# Neural-network predictions for known or invented materials

We ran ML-hybrid DFT (HSE06) on the (0001) face of SrNi2V2O8 (space group R-3) (from the bulk band edges) and found that its VBM depth below vacuum is 6.37 eV.